Estimates, from a fitted model

# ML-estimated energy gap [eV]; ML-estimated polycrystalline bulk modulus [GPa]
F6GaLiY: 8.6 71
CaCd2Al0.08Sb1.92: 0.55 44.9
Ag0.05CeNa0.95S3: 2.0 42.0
BaAl(BrO3)5: 5.1 28.0
Na4Ag4Ge2WS10: 2.2 31.4
AgAlSnS4: 2.3 37.2
Ba0.8Sr0.2YSi4N7: 4.8 177
Bi0.22Sb1.78Se2.73S0.27 [Pnma, orthorhombic]: 1.1 32.1